Machine-learning estimates for possibly hypothetical materials:

Ti$_{2}$CCl$_{2}$/single-layer WSe$_{2}$ contact / ML-r²SCAN+rVV10 with HSE06 band edges (remark: this method failed a lab check) / electron barrier 1.25 eV
Pt$_{3}$Sn (111)/single-layer antimonene contact / ML-r²SCAN+rVV10 with HSE06 band edges (remark: this method failed a lab check) / electron barrier 0.82 eV
TaC (100)/single-layer Bi$_{2}$Se$_{3}$ contact / ML-r²SCAN+rVV10 with HSE06 band edges (remark: this method failed a lab check) / electron barrier -0.89 eV
Pb (111)/single-layer Bi$_{2}$Te$_{3}$ contact / ML-r²SCAN+rVV10 with HSE06 band edges (remark: this method failed a lab check) / electron barrier -0.76 eV